Estimates, from a fitted model

# ML-estimated enthalpy of formation [eV/atom]
ScBr3 is -1.99
BaPbS3 is -1.14
TlNdF4 is -3.46
MnBe2Ga (Fm-3m) is -0.14
Fe2S2.9Se0.1O19.75H15.5 (P2_1/c) is -1.25
Br3CdK is -1.48
InCl3 is -1.40
CeB is -0.49
Ca3HfN2 is -1.03
AlMo is -0.28
Ag2W is 0.36
Cs2AgCeI6 is -1.51
K2SrO2 is -2.02
Ba4GeH6O9 is -2.11
CuPt3 (I4/mmm) is -0.07
Er5Hf3Se3S7 is -1.97
La3Br2BO2 is -2.57
EuMg1.15Tl0.85 is -0.38
YBrO is -3.31
Mn0.06Cd0.94Se is -0.72
Co2Mo11 is 0.02
Ca3Ga2H12O12 (Ia-3d) is -1.77
Ba2AsHO5 is -2.41
K2Mn3HgI10 is -0.90
GeSe5 is -0.14
H6PtC2 is -0.06
TbBrO is -3.27
Zn2Si (Fm-3m) is -0.05
CeMnFeCu2Ge3 is -0.37
Li2ZnSe2 (Immm) is -1.20
CeC is -0.47
Fe6As is -0.05